# Machine-learning estimates for materials that may not exist

CaTi4O9 [Pmmn], (001) face | ML-DFT (r2SCAN) | surface energy γ: 0.68 J/m2